# Predictions of a model fitted to DFT (not calculations)

compound & space group & system & functional & remark & result \\
\hline
SrB$_{12}$ & Fm$\bar{3}$m, cubic & - & ML-r²SCAN & - & reflectivity at the dip 29 % \\
YMg$_{4}$Ag$_{4}$Sn$_{4}$Hg & I$\bar{4}$2d, tetragonal & - & ML-r²SCAN & - & elastic stiffness constant C$_{66}$ 25 GPa \\
Nb4SeS4 & C2/m & - & ML-r²SCAN & - & Fermi-level density of states 0.34 per eV per atom \\
La5Sc5Se8N2O4 & P-1 & O on N's site, in the growth that favours it most & ML-r2SCAN with HSE06 band edges & further charges may be stable & formation energy at the VBM for charge state +1 -1.8 eV \\
La$_{4}$Ti$_{3}$O$_{12}$ & P1, triclinic & - & ML-HSE & - & electronic polarizability 33 Å³ per formula unit \\
SrCaAu$_{2}$Si$_{4}$ & Amm2, orthorhombic & - & ML-r²SCAN & - & −ε$_{1}$/ε$_{2}$ at 633 nm 0.1 \\
C$_{32}$H$_{24}$Cl$_{4}$N$_{8}$O$_{10}$Zn & P$\bar{1}$, triclinic & - & ML-r2SCAN + spin-orbit coupling & - & hole-band spin splitting 0.0 meV \\
BaNi2 & P63/mmc & - & ML-r²SCAN & - & energy span of the magnon dispersion 301 meV \\